Formula	Space group	Method	Surface energy [J m-2]
rhombohedral AuY2B2(0001) surface	R-3m	ML-r2SCAN+rVV10	1.15